# Properties predicted by machine learning for known or invented materials

Q: What does ML-HSE06 give for Y4SiS3 [Pm-3m]?
A: The predicted band-gap energy is 0.00 eV.

Task: estimate the ML-HSE06 result for CaCuCrTeS2 [Cmcm].
Answer: predicted band-gap energy 0.26 eV

Task: estimate the ML-G0W0 with spin-orbit coupling result for Ni2Sn3S3 [P-1].
Answer: predicted band-gap energy 0.28 eV

Q: What does ML-HSE06 give for C22H22N6O4 [P-1]?
A: The predicted band-gap energy is 3.39 eV.

Task: estimate the ML-HSE06 result for Ac2NH2I [P-3m1].
Answer: predicted band-gap energy 2.93 eV

Q: What does ML-HSE06 give for Ga8Te [I4/mmm]?
A: The predicted band-gap energy is 0.00 eV.

Task: estimate the ML-DD-RSH-CAM result for NbV3Cd2Ag2O12 [Cc].
Answer: predicted band-gap energy 3.16 eV

Task: estimate the ML-HSE06 result for CsGe2 [C2/m].
Answer: predicted band-gap energy 1.15 eV

Q: What does ML-G0W0 with spin-orbit coupling give for Sr2NiH4 [P21/m]?
A: The predicted band-gap energy is 1.88 eV.

Q: What does ML-GW (G₀W₀@r2SCAN) give for K2Ba3HgAs2S2 [P-3m1]?
A: The predicted band-gap energy is 1.91 eV.

Task: estimate the ML-HSE06 result for Ca3Si2Se2 [Cmmm].
Answer: predicted band-gap energy 0.08 eV

Task: estimate the ML-HSE06 result for Ba2NaSn2Hg2F17 [R3].
Answer: predicted band-gap energy 4.99 eV

Q: What does ML-GW (G₀W₀@r2SCAN) give for Cr3Cu3GeOsO16 [P21]?
A: The predicted band-gap energy is 1.09 eV.

Task: estimate the ML-HSE06 result for Cu3SnTa3O11 [R-3c].
Answer: predicted band-gap energy 2.76 eV

Q: What does ML-HSE06 give for BaCa2Be2HgS6 [P-1]?
A: The predicted band-gap energy is 3.06 eV.

Task: estimate the ML-HSE06 result for Cs2Zr2Se5 [Cmce].
Answer: predicted band-gap energy 1.76 eV

Q: What does ML-HSE06 give for K3(TeO3)Cl [P3]?
A: The predicted band-gap energy is 5.17 eV.

Task: estimate the ML-HSE06 result for Y4Mg4SP2Se5BrF [P-1].
Answer: predicted band-gap energy 2.06 eV

Task: estimate the ML-HSE06 result for YMgSi3GeMo2 [Pnma].
Answer: predicted band-gap energy 0.00 eV

Q: What does ML-HSE06 give for Ra2BePuO6 [Fm-3m]?
A: The predicted band-gap energy is 2.56 eV.

Task: estimate the ML-HSEsol result for NdTiTe2 [P21/m] (remark: 4f levels left out).
Answer: predicted band-gap energy 0.15 eV

Task: estimate the ML-HSE06 result for Mg3(LaO3)2 [P21212].
Answer: predicted band-gap energy 5.02 eV

Q: What does ML-HSE06 give for Zr2Ti3Mn3S16 [R-3m]?
A: The predicted band-gap energy is 0.37 eV.

Q: What does ML-G0W0 with spin-orbit coupling give for Li4MgHgGe2S8 [Pmn21]?
A: The predicted band-gap energy is 3.96 eV.